Predictions of a model fitted to DFT for real and hypothetical materials (not simulated directly):

ML-r2SCAN+rVV10 with HSE06 band edges run on Sr3SiO5(101) [P4/ncc] on a HfO2(0001) [P-3m1] substrate finished: valence band offset (Sr3SiO5 relative to HfO2) = 1.10 eV
ML-r2SCAN+rVV10 with HSE06 band edges run on LaCuO2(01-12) [R-3m] contacted by CoSi2(110) [Fm-3m] (remark: this method failed a lab check) finished: barrier height ΦBn = 1.73 eV
ML-r2SCAN run on cubic ZnPtPdMg (space group F-43m), (331) slab finished: energy of hydrogen adsorption with the regularized-restored SCAN (r²SCAN) functional = -0.52 eV
ML-r2SCAN with HSE06's shift run on non-crystalline 72ZrO2–16MgO–12ZnO (mol%) (remark: a learned potential made the glass; this method failed a lab check) finished: predicted Tauc optical gap = 5.16 eV